Estimated by a model fitted to DFT

formula  theory  remark  ideal work of separation [J/m²]
Pd4Se(001) (P-421c)/CaTiO3(010) (Pnma) stack  ML-predicted r2SCAN+rVV10  this method failed a lab check: work of separation  1.7